Surrogate-model predictions

{"formula": "cubic CdTe", "case": "zinc at the cadmium position complexed with oxygen at an interstitial site", "xc": "ML-DFT-HSE06", "binding energy (positive if they attract) (Zn_Cd(0) + O_i(+1) → Zn_Cd–O_i(+1)) [eV]": 0.1}
{"formula": "hexagonal La2O3", "sg": "P-3m1, #164", "case": "migration of the Te_O–v_O pair, +2 charge state", "xc": "ML-estimated DFT-HSE06", "migration barrier [eV]": 2.08}
{"formula": "diamond-cubic Ge", "case": "silicon substitutional complexed with potassium at an interstitial site", "xc": "ML-DFT-HSE06", "binding energy (positive if they attract) (between neutral defects) [eV]": 0.03}
{"formula": "ordered Hf0.5Zr0.5O2", "sg": "Pc, #7", "case": "magnesium at the zirconium position complexed with tantalum at the hafnium position, long-range-ordered alloy", "xc": "estimated DFT-HSE06", "binding energy (positive if they attract) (between neutral defects) [eV]": 3.88}
{"formula": "rutile GeO2", "sg": "P42/mnm, #136", "case": "arsenic at the germanium position complexed with niobium at the germanium position", "xc": "ML-estimated DFT-HSE06", "binding energy (positive if they attract) (As_Ge(-1) + Nb_Ge(+1) → As_Ge–Nb_Ge(0)) [eV]": 1}
{"formula": "bixbyite In2O3", "sg": "Ia-3", "case": "Ni on In's site next to Zn on In's site", "xc": "ML-estimated DFT-HSE06", "binding energy (positive if they attract) (between neutral defects) [eV]": 0.76}
{"formula": "diamond cubic Si", "sg": "Fd-3m", "case": "Al on Si's site next to Pd on Si's site", "xc": "estimated DFT-HSE06", "binding energy (positive if they attract) (Al_Si(-1) + Pd_Si(+1) → Al_Si–Pd_Si(0)) [eV]": 0.91}
{"formula": "monoclinic HfO2", "sg": "P21/c, #14", "case": "carbon at the hafnium position complexed with fluorine at an interstitial site", "xc": "ML-estimated DFT-HSE06", "binding energy (positive if they attract) (C_Hf(-4) + F_i(-1) → C_Hf–F_i(-5)) [eV]": -0.16}
{"formula": "α-Al2O3", "sg": "R-3c, #167", "case": "niobium at the aluminum position complexed with potassium at an interstitial site", "xc": "ML-estimated DFT-HSE06", "remark": "shallow levels aren't counted", "transition level above valence band (+2/+1) [eV]": 4.49}
{"formula": "baddeleyite (ZrO2)", "case": "arsenic at the zirconium position complexed with carbon at the zirconium position", "xc": "ML-DFT-HSE06", "binding energy (positive if they attract) (As_Zr(+1) + C_Zr(0) → As_Zr–C_Zr(+1)) [eV]": 0.95}
{"formula": "beta-SiC", "case": "antisite carbon on the silicon sublattice complexed with tin at the silicon position", "xc": "ML-predicted DFT-HSE06", "binding energy (positive if they attract) (between neutral defects) [eV]": 0.16}
{"formula": "ZB InP", "case": "carbon at the indium position complexed with a phosphorus vacancy defect", "xc": "surrogate DFT-HSE06", "binding energy (positive if they attract) (C_In(+1) + v_P(-1) → C_In–v_P(0)) [eV]": 1.2}
{"formula": "beta-Ga2O3", "case": "molybdenum at the gallium position complexed with an oxygen interstitial", "xc": "ML-predicted DFT-HSE06", "remark": "shallow levels aren't counted", "transition level above valence band (+1/0) [eV]": 2.63}
{"formula": "zinc-blende ZnSe", "sg": "F-43m", "case": "In on Zn's site next to Te on Se's site", "xc": "estimated DFT-HSE06", "binding energy (positive if they attract) (In_Zn(+1) + Te_Se(0) → In_Zn–Te_Se(+1)) [eV]": 0.08}
{"formula": "rock-salt TiN", "sg": "Fm-3m, #225", "case": "migration of the Fe_Ti–v_Ti pair", "xc": "ML-DFT-r2SCAN", "migration barrier [eV]": 3.31}
{"formula": "zinc-blende GaAs", "case": "titanium at the gallium position complexed with a gallium vacancy defect", "xc": "ML-predicted DFT-HSE06", "remark": "shallow levels aren't counted", "transition level below conduction band (-2/-3) [eV]": 0.02}
{"formula": "rock-salt TiC", "sg": "Fm-3m, #225", "case": "migration of the Zr_C–v_C pair", "xc": "ML-DFT-r2SCAN", "migration barrier [eV]": 4.84}
{"formula": "aluminum arsenide (AlAs)", "sg": "F-43m", "case": "vacancy-mediated Br diffusion on the As sublattice, zinc-blende, q=-1", "xc": "ML-predicted DFT-r2SCAN", "migration barrier [eV]": 2.79}
{"formula": "bixbyite Y2O3", "sg": "Ia-3, #206", "case": "Ti_i diffusion, neutral", "xc": "ML-DFT-r2SCAN", "migration barrier [eV]": 1.74}
{"formula": "wurtzite AlN", "case": "selenium at the nitrogen position complexed with an aluminum vacancy defect", "xc": "ML-predicted DFT-HSE06", "remark": "shallow levels aren't counted", "transition level above valence band (+3/+2) [eV]": 0.07}
{"formula": "zinc-blende GaP", "sg": "F-43m, #216", "case": "Ta_i diffusion, +1 charge state", "xc": "ML-DFT-r2SCAN", "migration barrier [eV]": 1.41}
{"formula": "zircon-type ZrSiO4", "case": "hafnium at the zirconium position complexed with strontium at the zirconium position", "xc": "surrogate DFT-HSE06", "remark": "shallow levels aren't counted", "transition level below conduction band (0/-2) [eV]": 5.37}
{"formula": "orthorhombic Si2N2O", "sg": "Cmc21, #36", "case": "Pd_i diffusion, +2 charge state", "xc": "ML-estimated DFT-r2SCAN", "migration barrier [eV]": 0.59}
{"formula": "wurtzite GaN", "sg": "P63mc", "case": "Se on N's site next to interstitial Be", "xc": "surrogate DFT-HSE06", "remark": "shallow levels aren't counted", "transition level above valence band (+3/+1) [eV]": 2.83}
{"formula": "α-BeO", "case": "oxygen vacancy defect complexed with potassium at an interstitial site", "xc": "surrogate DFT-HSE06", "binding energy (positive if they attract) (v_O(-2) + K_i(-1) → v_O–K_i(-3)) [eV]": 4.57}
{"formula": "zinc-blende SiGe", "sg": "F-43m", "case": "B on Si's site next to vanadium (V, which isn't a vacancy) on Ge's site, an ordered alloy", "xc": "estimated DFT-HSE06", "binding energy (positive if they attract) (B_Si(-1) + vanadium_Ge(-1) → B_Si–vanadium_Ge(-2)) [eV]": -0.44}
{"formula": "TiO2", "sg": "P42/mnm", "case": "Zr migration by the interstitial mechanism, rutile, charge +2", "xc": "ML-predicted DFT-r2SCAN", "migration barrier [eV]": 1.64}
{"formula": "low quartz (SiO2)", "case": "lithium at the silicon position complexed with zirconium at the silicon position", "xc": "surrogate DFT-HSE06", "binding energy (positive if they attract) (between neutral defects) [eV]": 1.69}
{"formula": "zinc-blende ZnS", "sg": "F-43m", "case": "Ag on Zn's site next to Sn on Zn's site", "xc": "estimated DFT-HSE06", "remark": "shallow levels aren't counted", "transition level above valence band (+1/-1) [eV]": 2.32}
{"formula": "C54 TiSi2", "sg": "Fddd, #70", "case": "migration of the S_Ti–v_Ti pair", "xc": "ML-estimated DFT-r2SCAN", "migration barrier [eV]": 3.97}
{"formula": "MgO", "sg": "Fm-3m", "case": "La on Mg's site next to Nb on Mg's site", "xc": "ML-estimated DFT-HSE06", "binding energy (positive if they attract) (Fermi level at mid-gap) [eV]": -0.67}
{"formula": "cubic BAs", "case": "tellurium at the arsenic position complexed with tungsten at the boron position", "xc": "ML-predicted DFT-HSE06", "binding energy (positive if they attract) (between neutral defects) [eV]": 0.68}